Rough figures, taken from calculations and perturbed at random

According to approximate HSE06, a complex of one C atom in place of a host O atom and substitutional Zr on the Al site at nearest-neighbour separation in α-Al2O3 has a defect-pair binding energy for C_O(-1) + Zr_Al(+1) → C_O–Zr_Al(0) of 1.09 eV.
At the approximate HSE06 level, one Sb atom in place of a host Si atom as a nearest neighbour of interstitial Ni in c-Si shows a binding energy (positive if they attract) (between neutral defects) of 0.13 eV.
At the approximate HSE06 level, C on N's site next to Sc on Ga's site in wurtzite GaN (space group P63mc) (remark: the host may rearrange around C_N(+3)) shows a complex binding energy, C_N(+3) + Sc_Ga(0) → C_N–Sc_Ga(+3) of 0.39 eV.
According to approximate HSE06, La on Ca's site next to a vacancy of Ca in CaF2 (space group Fm-3m) has a binding energy for La_Ca(+1) + v_Ca(-2) → La_Ca–v_Ca(-1) of 1.39 eV.
At the approximate HSE06 level, the F_i-F_i pair in α-quartz SiO2 (remark: F_i can rearrange into a lower defect) shows a binding energy evaluated at the conduction band's bottom of -0.49 eV.
At the approximate HSE06 level, a complex of a single H interstitial and one S atom in place of a host O atom at nearest-neighbour separation in monoclinic HfO2 (remark: a level of S_O–H_i may be missing) shows a binding energy of the complex formed via S_O(0) + H_i(+1) → S_O–H_i(+1) of 0.29 eV.
According to approximate HSE06, interstitial hydrogen beside a vacancy on the copper site in Cu2O (space group Pn-3m) (remark: the host may rearrange around v_Cu(0)) has a neutral-state association energy of 3.1 eV.
At the approximate HSE06 level, a complex of Al in place of one Ga atom and Li on the Zn site in InGaZnO4 (space group P2/m) (an ordered alloy) shows a binding energy (positive if they attract) (between neutral defects) of -0.03 eV.
At the approximate HSE06 level, a single Be atom replacing Si immediately neighbouring N at a site normally held by C in 4H-SiC shows a binding energy evaluated at the conduction band's bottom of 1.6 eV.
At the approximate HSE06 level, one Sn atom in place of a host In atom paired with Zn at a site normally held by Ga at nearest-neighbour distance in CuAu-I ordered InGaAs2 (space group P-4m2) (an ordered alloy) shows a binding energy (positive if they attract) (between neutral defects) of 0.77 eV.
At the approximate HSE06 level, the nearest-neighbour configuration of Ge on the Al sublattice and one Y atom in place of a host Al atom in wurtzite AlN (space group P63mc) (remark: the host may rearrange around Ge_Al–Y_Al(-1)) shows a pair binding energy at total charge -1 of 0.32 eV.
At the approximate HSE06 level, Si in place of one Y atom paired with an O atom at an interstitial site in cubic Y2O3 (space group Ia-3) (remark: the host may rearrange around Si_Y–O_i(+3)) shows a complex binding energy for total charge +3 of 0.85 eV.
According to approximate HSE06, Cl at a site normally held by O as a nearest neighbour of Fe occupying one Ga site in β-Ga2O3 has a fixed-charge binding energy (q = +1) of 0.37 eV.
At the approximate HSE06 level, N on the O site next to a H atom at an interstitial site in tetragonal rutile SnO2 shows a neutral complex dissociation energy of 2.22 eV.
At the approximate HSE06 level, W on the In site beside a Ga_In substitution in bixbyite In2O3 shows a pair binding energy at total charge +3 of 0.3 eV.
At the approximate HSE06 level, the 1NN complex of Al occupying one La site with a single Al atom replacing La in hexagonal La2O3 shows a binding energy for all-neutral constituents of -0.05 eV.
At the approximate HSE06 level, the Ti_Si-V_N pair in β-Si3N4 (space group P63/m) shows a reaction energy gain for Ti_Si(0) + v_N(0) → Ti_Si–v_N(0) of 1.65 eV.
At the approximate HSE06 level, a vacancy on the P sublattice next to the C-on-P substitution in zinc-blende InP (space group F-43m) shows a binding energy (positive if they attract) (Fermi level at the valence band's top) of 1.06 eV.
According to approximate HSE06, a nearest-neighbor pair of a zinc atom occupying a gallium site and tellurium replacing a phosphorus atom in zinc-blende GaP (space group F-43m) has a binding energy (positive if they attract) (Fermi level at mid-gap) of 0.38 eV.
According to approximate HSE06, substitutional nitrogen on the oxygen sublattice next to yttrium on the germanium site in α-quartz GeO2 (space group P3121) (remark: N_O–Y_Ge can rearrange into a lower defect; Y_Ge can rearrange into a lower defect) has a neutral binding energy of 0.94 eV.
According to approximate HSE06, Cl substituting for Te next to P replacing a Te atom in cubic CdTe has a binding energy, neutral complex from neutral partners of 1.59 eV.
At the approximate HSE06 level, the Na_Sr substitutional defect with a vacancy left by a missing Sr atom as its nearest neighbour in tetragonal SrTiO3 (remark: sensitive to the host's soft mode; the perfect host can distort, which the reference lacks; the host may rearrange around Na_Sr–v_Sr(0); the host may rearrange around v_Sr(0)) shows a binding energy (positive if they attract) (Na_Sr(-1) + v_Sr(0) + h⁺ → Na_Sr–v_Sr(0)) of 0.71 eV.
At the approximate HSE06 level, S substituting for As adjacent to substitutional Ga on the As site in ZB GaAs shows a binding energy (attraction positive) for Ga_As(-1) + S_As(+1) → Ga_As–S_As(0) of 0.49 eV.
At the approximate HSE06 level, the nearest-neighbour pair of the Se vacancy and In substituting for Zn in cubic ZnSe shows an energy lowering upon pairing, In_Zn(+1) + v_Se(0) → In_Zn–v_Se(+1) of 0.89 eV.